ML-r²SCAN+rVV10 gives non-crystalline In$_{13}$Te$_{17}$S$_{70}$ (at.%) (remark: a learned potential made the glass) a density (d) of 3.61 g cm⁻³. ML-r²SCAN+rVV10 with HSE06 band edges gives monolayer α-In2Se3 (octahedral In down) on Pb(111) (remark: this method failed a lab check) an n-type barrier height of -0.53 eV. ML-HSE06 predicts that tetragonal CuInAsO$_5$ in P4/nmm has an electron band mass of 2.9 m0. ML-r²SCAN+rVV10 predicts that P6/mmm ThIr5(10-10) on P-6m2 TaN(11-20), fit 3 (remark: this method failed a lab check) has a work of separation of 4.48 J/m^2. ML-r2SCAN gives rhombohedral Zr$_4$AlB$_3$C$_2$ in R3m a room-temperature resistivity of 20.2 uOhm cm. ML-r²SCAN+rVV10 predicts that non-crystalline SiO$_2$–La$_2$O$_3$–ZrO$_2$–TiO$_2$ (56.7 mol% SiO$_2$, 11.1 mol% La$_2$O$_3$, 16.7 mol% ZrO$_2$, 15.6 mol% TiO$_2$) (remark: a learned potential made the glass) has a Young's modulus of elasticity of 80 GPa. ML-r²SCAN+rVV10 with HSE06 band edges gives Te-site B in hexagonal zinc telluride in P6$_3$mc (remark: further charges may be stable) a transition level ε(0/1-) measured from the VBM of 0.18 eV. ML-HSE06 gives interstitial Sc in Na2ScInS4 in R-3m (remark: further charges may be stable) a transition level ε(1+/0) measured from the VBM of 2.63 eV. ML-r²SCAN with HSE06 band edges predicts that At on the Mg site in cubic At$_3$Mg$_3$In$_4$ in I$\bar{4}$3d (remark: further charges may be stable) has a transition level ε(1+/0) measured from the VBM of 0.55 eV. ML-r²SCAN+rVV10, quasi-harmonic to first order gives Cd6Te5S in Cm a direction-averaged linear expansion coefficient α$_L$(300 K) computed with the r2SCAN functional of 4.7 ppm/K. ML-r²SCAN+rVV10 with HSE06 band edges gives a missing S atom in triclinic K$_{20}$Pu$_9$Np$_5$Sb$_6$S$_{40}$ in P1 (under the most favorable growth conditions for the defect) (remark: further charges may be stable) a ΔH$_f$ (E$_F$ = E$_{VBM}$ + E$_g$/2) of 1.60 eV. ML-r²SCAN+U predicts that the (110) surface of MoLuO4 in I41md (from the bulk band edges) has an IP of 5.78 eV. ML-r2SCAN predicts that the (10-10) surface of Rb2Al4O7 in P-31m has a surface energy of 0.95 J/m^2. ML-r²SCAN+rVV10 gives the orthorhombic CrB(010)/tetragonal Y$_2$BiO$_2$(001) interface, fit 3 (remark: this method failed a lab check) a work of separation of 3.17 J/m^2. ML-HSE06 predicts that a (11$\bar{2}$4)-oriented surface of hexagonal LiMgScTe$_3$ in P6$_3$22 (from the bulk band edges) has an IP of 5.20 eV. ML-r2SCAN gives trigonal YBiCF$_2$ in P3m1 an ε$_s$ of 39.0.